Surrogate-model predictions

According to estimated r2SCAN+rVV10, cubic Al(111)/cubic GaP(111)B (remark: this method failed a lab check: work of separation) has a separation work of 1.5 J/m². At the estimated r2SCAN+rVV10 level, Im-3m K(100) on I41/amd In2S3(001) (remark: this method failed a lab check: work of separation) shows a separation work of 1.14 J/m². At the estimated r2SCAN+rVV10 level, trigonal Ta2C(10-10)/trigonal CaSb2O6(11-20) (remark: this method failed a lab check: work of separation) shows a separation work of 5.2 J/m². At the estimated r2SCAN+rVV10 level, orthorhombic NiGe(101)/hexagonal Sc5Si3(0001) shows a separation work of 3.05 J/m². According to estimated r2SCAN+rVV10, hexagonal MoC(11-20)/orthorhombic Ta5B6(010) has a separation work of 4.79 J/m². At the estimated r2SCAN+rVV10 level, Cmcm LaRh(001) on Cmce Ga(100) shows a separation work of 2.31 J/m². According to estimated r2SCAN+rVV10, orthorhombic IrGe(011)/hexagonal Cd(0001) has a separation work of 1.61 J/m². According to estimated r2SCAN+rVV10, cubic V3Sb(110)/cubic Yb(111) has a separation work of 2.51 J/m². According to estimated r2SCAN+rVV10, P-3m1 TiS2(0001) on P63/mmc Sc2O2S(0001) has a separation work of 0.52 J/m². According to estimated r2SCAN+rVV10, the interface between Pd(001) and LaAlO3(11−20) (remark: this method failed a lab check: a work of adhesion's change between two substrates) has an ideal work of separation (W_sep) of 1.42 J/m². At the estimated r2SCAN+rVV10 level, cubic FeNi3(110)/orthorhombic GeAsSe(001) (remark: this method failed a lab check: work of separation) shows a separation work of 1.6 J/m². According to estimated r2SCAN+rVV10, Fm-3m NdSe(100) on Im-3m Na(111) has a separation work of 0.51 J/m². At the estimated r2SCAN+rVV10 level, tetragonal AgLaOS(001)/hexagonal SrAgP(10-10) shows a separation work of 1.33 J/m². According to estimated r2SCAN+rVV10, P63/mmc Ru(0001) on Pm-3m Ba3SnO(110) has a separation work of 1.69 J/m². At the estimated r2SCAN+rVV10 level, trigonal Ta2N(11-2-1)/cubic CdS(110) (remark: this method failed a lab check: work of separation) shows a separation work of 2.04 J/m². At the estimated r2SCAN+rVV10 level, P4/mmm CoPt(001) on Cmcm FeAl6(100) shows a separation work of 4.46 J/m². According to estimated r2SCAN+rVV10, P63/mmc CrSb(10-10) on I41/amd YSi2(103) has a separation work of 1.52 J/m². According to estimated r2SCAN+rVV10, tetragonal LaOBr(001)/cubic SrF2(110) has a separation work of 0.23 J/m². According to estimated r2SCAN+rVV10, Pnnm RuAs2(010) on P-31m SrSb2O6(11-20) has a separation work of 1.86 J/m². According to estimated r2SCAN+rVV10, tetragonal MoSi2(001)/orthorhombic Ga(001) has a separation work of 1.79 J/m². At the estimated r2SCAN+rVV10 level, hexagonal Zr2InN(10-10)/cubic BeS(110) (remark: this method failed a lab check: work of separation) shows a separation work of 0.85 J/m². At the estimated r2SCAN+rVV10 level, hexagonal WC(10-10)/orthorhombic ZnAs(001) (remark: this method failed a lab check: work of separation) shows a separation work of 1.63 J/m². At the estimated r2SCAN+rVV10 level, tetragonal Y2BiO2(101)/tetragonal VNi3(101) shows a separation work of 2.49 J/m². According to estimated r2SCAN+rVV10, cubic Ir(110)/orthorhombic TiP2S6(100) (remark: this method failed a lab check: work of separation) has a separation work of 1.81 J/m².